Estimates, from a fitted model

Columns: ML-estimated fusion temperature [K]; ML-estimated Young's modulus [GPa]; ML-estimated formation enthalpy [eV/atom]; ML-estimated Debye temperature [K]
Rb3YI6 909 13.4 -1.69 108
lithium fluoride (Li<sub>3</sub>F<sub>20</sub>) 200 18.6 -0.91 247
indium gold oxide (InAuO<sub>3</sub>) 1382 144 -0.97 321
europium bromide (EuBr<sub>3</sub>) 879 28.8 -2.03 149
calcium strontium fluoride (Ca<sub>0.2</sub>Sr<sub>0.8</sub>F<sub>2</sub>) 1568 90 -4.22 395
intermetallic TaBi 1569 105 0.02 191
cerium sodium oxide (CeNa<sub>8</sub>O<sub>6</sub>) 1287 87 -2.01 460
CsSiNO 1310 66 -1.91 284